Predictions of a model fitted to DFT for possibly hypothetical materials

ML-r2SCAN run on Ag16Cd7SnSi8S32 (space group Cm) finished: shear modulus = 14.9 GPa
ML-r2SCAN with hybrid band edges run on SiGe channel with a Nb0.9Zr0.1O2.45 dielectric (remark: a learned potential made the glass; this method failed a lab check) finished: electron barrier = 0.48 eV
ML-r2SCAN run on Cl2 O1 Os1 (space group Immm), (101) slab finished: ionization potential = 5.98 eV
ML-r2SCAN with HSE06 band edges run on TiN/Si(100) stack (remark: this method failed a lab check) finished: electron barrier = 0.59 eV
an ML model of a learned potential run on glassy Ge50S28Se14Ga8 finished: density = 4.17 g/cm³
ML-r2SCAN+rVV10 run on Ag3 O12 Sc7 (space group P-31m) (remark: without LO-TO splitting) finished: highest zone-center phonon frequency = 696 cm⁻¹
ML-HSE06 + SOC run on Si0.6875Ge0.3125–Ge0.96875Sn0.03125 heterointerface, coherently strained to (110)-oriented Ge (remark: this method failed a lab check) finished: electron barrier from the first layer into the second = 0.22 eV
ML-RPBE run on C2 Gd1 N2 Sr4 Y1 (space group R-3m), (01-15) slab finished: adsorption energy of H by RPBE = -0.86 eV
ML-r2SCAN+rVV10 run on amorphous C93Hf7 oxynitride with 92% N (remark: a learned potential made the glass) finished: Young's modulus = 88 GPa
ML-r2SCAN with HSE06 band edges run on B2 O4 Sr1 (space group Pnma), Sr-site vacancy (remark: further charges may be stable) finished: transition level above valence band (0/-1) = 1.42 eV
ML-HSE06 run on NbSe2Cl2 (space group P-1), interstitial H (remark: further charges may be stable) finished: transition level above valence band (0/-1) = 0.88 eV
an ML model of a dielectric-dependent hybrid + SOC run on BaSn0.25Ti0.75O3–PbTiO3 heterointerface, coherently strained to (001)-oriented Ba0.5Pb0.5HfO3 (remark: this method failed a lab check) finished: electron barrier from the first layer into the second = -0.04 eV
ML-r2SCAN run on Ag2 Pt1 Si3 (space group P6_3/mmc) finished: estimated band gap = 0.00 eV
ML-r2SCAN+rVV10 run on glassy B2O3-ZnO (41.3 mol% ZnO, balance B2O3) (remark: a learned potential made the glass) finished: formation energy = -2.32 eV/atom
ML-r2SCAN+rVV10 run on monolayer PdSe2 on Rh(100) finished: unrelaxed work of separation = 3.09 J/m²
an ML model of a dielectric-dependent hybrid + SOC run on β-In0.25Ga1.75O3/β-Al0.75Ga1.25O3 on β-Al1.25In0.25Ga0.5O3(001) (remark: this method failed a lab check) finished: hole barrier from the first layer into the second = 0.09 eV
ML-r2SCAN with hybrid band edges run on In2AsP channel with a Hf0.9Sc0.1O1.95 dielectric (remark: a learned potential made the glass; this method failed a lab check) finished: electron barrier = 3.02 eV
ML-r2SCAN run on KAgTiI6 (space group P312) finished: hole mass = 1.86 m_e
ML-r2SCAN run on Ni3Sn (space group Pm-3m), Sn and Ni on each other's sites, charge: 0 finished: energy to exchange two nearby atoms = 2.01 eV
ML-r2SCAN run on Ir1 Li2 O3 (space group R-3m) finished: estimated band gap = 0.00 eV
ML-r2SCAN run on Au2CuAl (space group P4mm), Au and Cu on each other's sites, charge: 0 finished: energy to exchange two nearby atoms = 0.13 eV
ML-r2SCAN+U run on K6Na2Mn4AuBr20 (space group P1) finished: formation energy = -1.41 eV per atom
ML-r2SCAN run on Mo1 N6 Ra1 Si2 Zn1 (space group P-1) finished: formation energy = -0.90 eV per atom
ML-HSE06 with spin-orbit coupling where it matters, over all directions run on Bi1 O6 Pt1 Sb1 (space group P312) finished: mean electron effective mass = 0.75 electron masses
ML-HSE06 run on C8H8Cl2CuNO2 (space group P-1) finished: estimated band gap = 2.98 eV
ML-r2SCAN run on Cd1 La2 O2 (space group I4/mmm) finished: resistivity at 300 K = 54 μΩ cm
ML-r2SCAN run on Au2 Ru3 Sn3 Ta3 Zn1 (space group I4) finished: plasma frequency = 2.41 eV
ML-r2SCAN+rVV10 run on orthorhombic BaBr2(100) grown on monoclinic As2S3(010) (remark: this method failed a lab check) finished: work of separation = 0.24 J/m²
ML-r2SCAN with HSE06 band edges run on Ca1 Mg1 Si1 (space group Pnma), Li atom occupying a Ca lattice site, in the growth that favours it most (remark: further charges may be stable) finished: formation energy with Fermi level in mid gap = 0.23 eV
an ML model of the study of adsorption in HSE06+D4 (starting from r2SCAN's structures) run on Ag3 Au2 Cu4 (space group C2/m), (021) slab finished: adsorption energy of S by HSE06+D4 = -1.18 eV
ML-HSE06 + SOC run on In0.1875Ga0.8125As0.5625P0.4375–GaAs0.3125P0.6875 heterointerface, coherently strained to (001)-oriented GaAs (remark: this method failed a lab check) finished: electron barrier from the first layer into the second = 0.12 eV
ML-r2SCAN run on Au2CdZn (space group P4/mmm) finished: shear modulus = 21.8 GPa